Approximate values from a learned model for known or invented materials (not simulated directly)

compound; space group; theory; magnetization M [μB per atom]
Zr4C3H2; R-3m; ML-r²SCAN; 0.00